At the ML-r²SCAN level, Ta3FeC in Cmcm shows a reflectivity at 550 nm of 52.8 %.
According to ML-r²SCAN, SrSb2Te4 in I4/mmm has a reflectivity at 550 nm of 59.2 %.
At the ML-r²SCAN level, Y2Ni4MnSi3 in P-4m2 shows a reflectivity at 550 nm of 47.6 %.
At the ML-r²SCAN level, V10NiSb5 in I422 shows a reflectivity at 550 nm of 49.8 %.
According to ML-r²SCAN, Ca12La6Ga3Pd in P4/mmm has a reflectivity at 550 nm of 60.1 %.
At the ML-r²SCAN level, Zr24Bi3TeO4 in R3m shows a reflectivity at 550 nm of 52.7 %.
At the ML-r²SCAN level, La5MoSb3 in P63/mcm shows a reflectivity at 550 nm of 44.1 %.
At the ML-r²SCAN level, Al3TiRh4 in P4/mmm shows a reflectivity at 550 nm of 44.3 %.
According to ML-r²SCAN, Be6B4IrRh in Fmm2 has a reflectivity at 550 nm of 44.8 %.
According to ML-r²SCAN, Mg2Cu3Ge in P63/mmc has a reflectivity at 550 nm of 63.3 %.
At the ML-r²SCAN level, BaNiSi in P213 shows a reflectivity at 550 nm of 51.8 %.
At the ML-r²SCAN level, CaCdGe in P63/mmc shows a reflectivity at 550 nm of 60.0 %.
At the ML-r²SCAN level, ThIn2Ir3Pt4 in P63/mmc shows a reflectivity at 550 nm of 55.7 %.
According to ML-r²SCAN, Ca2NiPtSi in Imm2 has a reflectivity at 550 nm of 50.6 %.
At the ML-r²SCAN level, MgSc6In3Sb5 in P1 shows a reflectivity at 550 nm of 47.7 %.
According to ML-r²SCAN, Ho2ZrTaNi5P5 in P1 has a reflectivity at 550 nm of 45.6 %.
At the ML-r²SCAN level, TiAuAlGe2 in I-4m2 shows a reflectivity at 550 nm of 52.9 %.
At the ML-r²SCAN level, Ni2PAl in P4/mmm shows a reflectivity at 550 nm of 48.8 %.
At the ML-r²SCAN level, MoSiRh6 in P4/mmm shows a reflectivity at 550 nm of 70.1 %.
At the ML-r²SCAN level, ZrCuPtGa in P-42m shows a reflectivity at 550 nm of 48.0 %.
At the ML-r²SCAN level, Ba10Hf5In15Ge3 in Pm shows a reflectivity at 550 nm of 51.7 %.
According to ML-r²SCAN, Hf3Rh2PdGeAl2 in Amm2 has a reflectivity at 550 nm of 51.9 %.
At the ML-r²SCAN level, La5ZrIr6 in Cmmm shows a reflectivity at 550 nm of 49.5 %.
At the ML-r²SCAN level, AgZr2 in I4/mmm shows a reflectivity at 550 nm of 58.4 %.